Machine-learning estimates for real and hypothetical materials (not simulated directly)

ML-r²SCAN gives Hf3Ta8C5 (P-3) a predicted band gap of 0.00 eV. ML-r²SCAN predicts that ScSrSiAlOxNy glass (Sc:Sr:Si:Al = 44:24:24:8, O:N = 77:23) (remark: a learned potential made the glass) has a formation energy E_f of -2.88 eV/atom. ML-r²SCAN predicts that the (001) surface plane of Be3Ag4Bi2Pd2Cl20 (P1) (from the bulk band edges) has an ionization energy of 6.98 eV. ML-r2SCAN+rVV10, without spin-orbit coupling, over all directions predicts that cadmium metaarsenate (P-31m) has an electron band mass of 0.29 mₑ. ML-RPBE gives the (110) surface plane of VFe2Co (P4/mmm) an energy of nitrogen adsorption with the revised Perdew–Burke–Ernzerhof (RPBE) functional of -1.45 eV. ML-r2SCAN+rVV10 gives C9H12ClN3O3Cd (P-1) a predicted band gap of 3.46 eV. ML-r2SCAN+rVV10 gives the (110) surface plane of Th7Ge2S6 (Fm-3m) a surface formation energy of 1.24 J/m². ML-r2SCAN+U+rVV10 gives the (010) surface plane of Pr3RuO7 (Amm2) (remark: 4f levels left out) an ionization energy of 4.67 eV. ML-r²SCAN gives the (10-1) surface plane of Zn4Sn2SeS3Cl8 (P2/c) an ionization energy of 6.74 eV. ML-r2SCAN+rVV10 predicts that Rh(001) on TaN-ended TaN(10−11) (tungsten carbide structure) (remark: this method failed a lab check) has a separation work of 4.55 J/m². ML-r²SCAN predicts that potassium hexafluorotitanate(IV) (P63mc) has a hole eff. mass of 15.7 mₑ. ML-HSE06 with spin–orbit coupling predicts that the junction between Ga0.375In0.625P and Ga0.625In0.375As grown on GaAs(001) (remark: this method failed a lab check) has a barrier height for holes going from In0.625Ga0.375P to In0.375Ga0.625As of -0.57 eV. ML-GW (G0W0 from r2SCAN) gives Cs2Th(NO3)6 (P21/c) a predicted band gap of 7.80 eV. ML-r²SCAN gives LaY3Se6 (P21/m) a mean κ_lat at 300 K with no phonon–isotope scattering (r2SCAN phonon BTE) of 2.41 W/mK. ML-r2SCAN+rVV10 gives the (100) surface plane of Li3InI6 (C2) a surface formation energy of 0.18 J/m². ML-r²SCAN predicts that Nb3Ir/GaN(10-10) has a γ_int of 1.49 J/m².